Estimates, from a fitted model

# ML-estimated band gap [electron volts]; ML-estimated atomic volume [Å³]; ML-estimated bulk modulus [GPa]
Cu0.35Ag0.15GePb1.75S4, 1.61 23.7 37.2
RbCd2B3O7, 3.54 13.30 59
FeZnW0.2Mo2.8O8, 1.16 10.98 164
YCuOTe, 2.16 18.44 79
La2Ti2O5S2, 1.95 15.85 112
InCu0.105Ag1.645Sb5.75Se11, 0.91 26.2 34.5
SnS1.8Te0.2, 1.63 24.1 30.8
Hf2FeS4 (hafnium iron sulfide) (Cm), 0.83 19.29 82
Bi1.8Sc0.2AsS2, 0.71 24.9 46.0
Zn0.9991V0.0009S (zinc vanadium sulfide) (P6_3mc), 3.74 19.82 78
DyZn3P3 (dysprosium zinc phosphide), 0.78 19.49 75
Fe0.3Pb0.1Ca0.3Sr0.3MoO4, 2.04 14.02 74
Rb1.9Na0.1GeSi3O9, 6.45 13.72 83
HfAg2Se3 (hafnium silver selenide), 1.04 22.9 49.0
KCa2Ta3O10, 3.91 13.80 100
Zn2SeO, 2.34 16.83 93
Ba4GaAgSe6, 2.31 29.8 42.4
K3Ga3Si7Te20, 1.35 32.7 20.2
K10Zn2Se3Cl26, 3.23 27.6 14.7
GaSiAgTe4, 1.47 29.7 31.3
RhSeIO4 (Pc), 2.03 15.93 42.5
Na0.12LiTiCu2.88S4 (P-43m), 2.21 18.60 54
Ba0.96Sr0.04TeO4, 3.46 16.47 56
Sr2Mg0.1Ni0.9B6O12, 4.36 10.39 77